Output of a DFT surrogate for materials that may not exist (not calculations).

With ML-r2SCAN meta-GGA, we obtain for CoNiB metallic glass (atomic ratio Co:Ni:B = 73:8:19) (remark: a learned potential made the glass) a density of 8.43 g cm⁻³.

With ML-r2SCAN+rVV10, we obtain for fcc Pt(100) on top of orthorhombic P(010) (remark: this method failed a lab check) an interfacial work of separation of 2.79 J m⁻².

With ML-r2SCAN+rVV10 with HSE06 band edges, we obtain for rhombohedral AlF₃(101̄4)/half-Heusler VFeSb(110) a valence band discontinuity ΔEv (positive if higher in AlF₃) of -6.70 eV.

With ML-r2SCAN+rVV10, we obtain for I-42d AgGaS2(101) on P4/mbm RbAlF4(001) (remark: this method failed a lab check) an interfacial work of separation of 0.14 J m⁻².

Calculations on GdSr₂Ge₂ (space group P3̄m1, no. 164) with ML-r2SCAN meta-GGA yield a shear modulus G of 17.2 GPa.

Calculations on Mg₄MnO₅ (space group I4/m, no. 87) with ML-r2SCAN+U (remark: without LO-TO splitting) yield a highest-frequency Γ mode without LO–TO splitting of 563 cm⁻¹.

Calculations on the NaTaO₃(010) (orthorhombic perovskite type)/Co(0001) interface with ML-r2SCAN+rVV10 with HSE06 band edges yield an n-type Schottky barrier of 0.40 eV.

Calculations on a-Ge₃₂.₄Y₂.₄O₅₈.₇N₆.₅ with ML-r2SCAN meta-GGA (remark: a learned potential made the glass) yield a formation energy per atom of -2.02 eV per atom.

Calculations on largely disordered Os3Ga on amorphous HfO2 with 4.5 O/nm² between them with ML-r2SCAN meta-GGA (remark: a learned potential made the glass) yield a rigid work of separation of 2.20 J m⁻².

With ML-DFT (PBEsol), we obtain for CsCr₂Se₄ (space group P3̄1m, no. 162) a shear modulus G of 15.1 GPa.

With ML-r2SCAN meta-GGA, we obtain for Ta₄Sn₂Si₃ (space group P3̄m1, no. 164) an enthalpy of formation of -0.20 eV per atom.

With ML-r2SCAN meta-GGA, we obtain for CoNi3 (space group Imm2) a Drude plasma energy ħΩ_p of 6.63 eV.